Estimates, from a fitted model

For each compound: ML-estimated mean atomic volume [Å^3]; ML-estimated rigidity [gigapascals]
Hf2SN2 14.2 91
Bi7Se8F35 16.4 14.3
Pr6Sb2Mo 30 26.3
Nb2Pt (space group I4/mmm) 17.0 86
Ge0.85Si0.15 22 54
Co2CuSe4 17.5 30.8
CuH9Ca4SeCl 12.8 30.8
Ba3SnI2 45 11.5
Ba2MnTaO6 13.5 82
K4CaBr6 34 8.2
Ce3ZrGe5 23 46.7
Gd3Ta0.85Nb0.15O8 13.4 74
CsAl3I6O20 15.6 20.3
Rb3CdSiAg3O6 18.6 17.2
BaCdNb2O7 13.8 56
In2Mg2O5 11.9 65
Ag7P3Se11 24 11.5
Ba3Sb3Pb2BrO9 21 20.1
Na2SiSeO6 11.8 40.9
H6SAs9O3 (space group P2_1/m, no. 11) 17.3 10.0
LiCd5Cl11 24 10.1
NaEuHPO5 11.5 38.6
KLi2Fe3B4O12 10.8 43.4
ordered Ni3Mo0.5W0.5 (space group Pmm2, no. 25) 11.9 104
Na2ZnSi 23 18.3
Tb2GeSeO4 14.9 53
Sm4Te3Au5I3O18 16.8 29.3
NaSrVO4 14.3 33.0
SrV2H4O4 9.8 41.0
RbH5C6I2O6 14.3 6.2
AgCoF6 13.0 15.9
SmInSb2 28 29.2